Estimated by a model fitted to DFT

rutile titanium dioxide, interstitial fluorine (F_i) diffusion, q = -1 by estimated r²SCAN -> migration barrier 0.65 eV